Estimates, from a fitted model

Each compound, then its ML-estimated thermal conductivity k [W/(m K)]
Ca₁.₉Hg₀.₁SiS₄ = 1.74
BaSn₂Cu₃ = 22.2
MgB1.87C0.13 = 59
NaGd(SO₄)₂ = 2.74
GaGeSe3 = 1.88
Rb₀.₀₅₂₈Tl₀.₈₂₇₂Ag₀.₁InTe₂ = 0.369
C2/c RbPS₂ = 1.37
CsCuBr₂ = 0.398
K2OCl6 = 0.79
YbGdSe₃ = 1.10
Rb₂Gd₂Sb₂Se₉ = 0.70
BaFMnSbS3 = 0.88
TmPdSb = 3.04
K6MgS4 = 1.61
Sr4GdB3O10 = 1.53
Cd₀.₆₅Mn₀.₃₅Te = 1.55